Estimated by a model fitted to DFT

Compound; Functional; Work per unit area to separate the interface into two free surfaces [J m⁻²]
tantalum triselenide (001) with a FeNi(100) overlayer; ML-r2SCAN+rVV10; 2.12